ML-r²SCAN predicts that rhombohedral Ti12V8N19 (#166) has an estimated band gap of 0.00 eV.
ML-r2SCAN+rVV10 predicts that Si2Se3S (Cm) has an estimated band gap of 2.25 eV.
ML-r²SCAN predicts that tetragonal Co2ZnIn (#123) has an estimated band gap of 0.00 eV.
ML-r²SCAN gives monoclinic PrZr2Si2C (#12) (remark: 4f levels left out) an estimated band gap of 0.00 eV.
ML-r²SCAN predicts that tetragonal CaLa2Ge (#123) has an estimated band gap of 0.00 eV.
ML-r²SCAN gives YZr2N3 (P4/nmm) an estimated band gap of 0.00 eV.
ML-r2SCAN+rVV10 gives KCeAgS3 (Cmcm) an estimated band gap of 0.99 eV.
ML-r²SCAN gives tetragonal Ba5Ge2Bi (#140) an estimated band gap of 0.00 eV.